Estimated by a model fitted to DFT

| Formula | Theory | Remark | Work of separation [J/m²] |
|---|---|---|---|
| ScGe2 (010) [Cmcm]/SrAgP (0001) [P63/mmc] interface | estimated r2SCAN+rVV10 | this method failed a lab check: work of separation | 1.54 |
| ZrTe2 (0001) [P-3m1]/Y2BiO2 (001) [I4/mmm] interface | estimated r2SCAN+rVV10 | - | 1.89 |
| Mo3Al2C (100) [P4132]/Sc3InN (100) [Pm-3m] interface | estimated r2SCAN+rVV10 | - | 3.92 |
| HoTl (100) [Pm-3m]/ZnS (100) [F-43m] interface | estimated r2SCAN+rVV10 | this method failed a lab check: work of separation | 2.68 |
| R-3m RbHoO2(10-11) on F-43m BeTe(110) | estimated r2SCAN+rVV10 | - | 0.67 |
| TaB2 (0001) [P6/mmm]/NbBO4 (110) [I41/amd] interface | estimated r2SCAN+rVV10 | this method failed a lab check: work of separation | 3.07 |
| Pt2Si (100) [I4/mmm]/TiAl3 (101) [I4/mmm] interface | estimated r2SCAN+rVV10 | - | 3.6 |
| Re(0001) on LiYF4(112) (scheelite structure) | estimated r2SCAN+rVV10 | this method failed a lab check: a work of adhesion's change between two substrates | 0.6 |
| HfTe2 (0001) [P-3m1]/PtTe2 (0001) [P-3m1] interface | estimated r2SCAN+rVV10 | - | 0.39 |
| MgPd (100) [Pm-3m]/K2PtCl4 (001) [P4/mmm] interface | estimated r2SCAN+rVV10 | this method failed a lab check: work of separation | 0.45 |
| MoO2 (100) [P42/mnm]/LaNi2 (100) [Fd-3m] interface | estimated r2SCAN+rVV10 | - | 2.8 |
| Fe4N (100) [Pm-3m]/BN (110) [F-43m] interface | estimated r2SCAN+rVV10 | this method failed a lab check: work of separation | 3.12 |
| P4/mbm YB4(001) on Pa-3 MgTe2(100) | estimated r2SCAN+rVV10 | this method failed a lab check: work of separation | 2.21 |
| TaB2 (0001) [P6/mmm]/Pd3S (001) [Cmcm] interface | estimated r2SCAN+rVV10 | - | 4.15 |
| TaIrTe4 (001) [Pmn21]/RuAl (111) [Pm-3m] interface | estimated r2SCAN+rVV10 | - | 1.88 |
| Fm-3m InTe(100) on Fm-3m ZrO2(111) | estimated r2SCAN+rVV10 | this method failed a lab check: work of separation | 0.44 |